Surrogate-model predictions for real and hypothetical materials (not first-principles results)

ordered Mg$_{1.5}$Zn$_{1.5}$As$_{2}$ in Cm, As-on-Mg antisite defect
functional: ML-HSE06
remark: further charges may be stable
E(+/0) - E$_{VBM}$: 0.63 eV

SrMo$_{4}$O$_{8}$(PO$_{4}$)$_{2}$ in I$\bar{4}$2m, Ta substituting for Mo
functional: ML-HSE06
remark: further charges may be stable
E(+/0) - E$_{VBM}$: 0.88 eV

AgYO$_{2}$ in R$\bar{3}$m, Y-on-Ag antisite defect
functional: ML-HSE06
remark: further charges may be stable
E(+/0) - E$_{VBM}$: 2.67 eV

La$_{3}$Gd$_{4}$Y$_{4}$ScSb$_{4}$O$_{28}$ in Imma, Te substituting for Sb
functional: ML-HSE06
remark: further charges may be stable
E(+/0) - E$_{VBM}$: 3.49 eV

La$_{2}$SnS$_{5}$ in Pbam, H in an interstitial position
functional: ML-DD-RSH-CAM
remark: further charges may be stable
E(+/0) - E$_{VBM}$: 0.57 eV

lanthanum vanadate in I4$_{1}$/amd, N substituting for O
functional: ML-HSE06
remark: further charges may be stable
E(+/0) - E$_{VBM}$: 1.39 eV

barium oxide in Fm$\bar{3}$m, Gd substituting for Ba
functional: ML-r²SCAN with HSE06 band edges
remark: further charges may be stable; 4f levels left out
E(+/0) - E$_{VBM}$: 3.32 eV

Au$_{2}$O(SeO$_{3}$)$_{2}$ in Pba2, F substituting for O
functional: ML-DD-RSH-CAM
remark: further charges may be stable
E(+/0) - E$_{VBM}$: 2.21 eV

lead tetraborate in Pmn2$_{1}$, Bi substituting for Pb
functional: ML-HSE06
remark: further charges may be stable
E(+/0) - E$_{VBM}$: 3.95 eV

BaGa$_{2}$GeTe$_{5}$ in Pc, native Ge interstitial
functional: ML-HSE06
remark: further charges may be stable
E(+/0) - E$_{VBM}$: 0.95 eV

molybdenum ditelluride in R3m, F substituting for Te
functional: ML-r²SCAN+rVV10 with HSE06 band edges
remark: further charges may be stable
E(+/0) - E$_{VBM}$: 0.67 eV

Sr$_{3}$Mo$_{2}$O$_{9}$ in P2$_{1}$/m, Mo-on-Sr antisite defect
functional: ML-r²SCAN with HSE06 band edges
remark: further charges may be stable
E(+/0) - E$_{VBM}$: 3.75 eV

YZn$_{3}$N$_{3}$ in P6$_{3}$/mmc, O substituting for N
functional: ML-r²SCAN with HSE06 band edges
remark: further charges may be stable
E(+/0) - E$_{VBM}$: 1.85 eV

Tl$_{2}$HfSe$_{3}$ in P2$_{1}$/m, Pb substituting for Tl
functional: ML-HSE06
remark: further charges may be stable
E(+/0) - E$_{VBM}$: 0.97 eV

Ca$_{2}$Ge$_{3}$O$_{8}$ in C2/m, Co substituting for Ge
functional: ML-r²SCAN with HSE06 band edges
remark: further charges may be stable
E(+/0) - E$_{VBM}$: 0.79 eV

C11H19N4O4P in P-1, interstitial N
functional: ML-HSE06
remark: further charges may be stable
E(+/0) - E$_{VBM}$: 1.13 eV